Estimates, from a fitted model

compound | ML-estimated Debye temperature [K]
CePdIn<sub>4</sub>, 208
GaS<sub>0.57</sub>Se<sub>0.43</sub>, 228
AgCeSb, 214
Ru<sub>2</sub>Co<sub>2</sub>O<sub>7</sub>, 476
CaZn5Sb4, 214
RbLuW<sub>5</sub>O<sub>17</sub>, 306
NiGe<sub>3</sub>P<sub>2</sub>, 405
BaIn<sub>2</sub>Pt<sub>2</sub>, 181
SrFe<sub>2</sub>Te<sub>9</sub>, 181
Ba<sub>11</sub>Pb<sub>3</sub>C<sub>8</sub>, 151
YMg<sub>0.05</sub>Mn<sub>3.19</sub>Zn<sub>14.77</sub>In<sub>3.99</sub>, 301
Hf0.98Zr0.02N0.97O0.01, 431
Eu0.98Y0.02Ge, 230
Sr<sub>2</sub>YMoO<sub>6</sub>, 463
VIrSn, 304
CeZn<sub>2</sub>Cu<sub>9</sub>, 303
Zr<sub>0.77</sub>LaSn<sub>2</sub>Ag<sub>0.23</sub>, 234
Co<sub>0.6</sub>Ni<sub>0.4</sub>, 456
YPdZn, 244
Zr<sub>2</sub>Ni<sub>0.89</sub>Fe<sub>0.11</sub>, 227
PrAgGe, 286
RbP, 187
BiTeTi, 188
SrSbO, 241
TiAlCu, 423
ZrTaS, 338
SrSiP, 351
HfTa<sub>2</sub>Bi<sub>4</sub>, 172
ZrPO, 501
TmMnAl, 305
Mn<sub>2.85</sub>Mg<sub>0.15</sub>Al<sub>10</sub>, 514
ZrNbTa, 195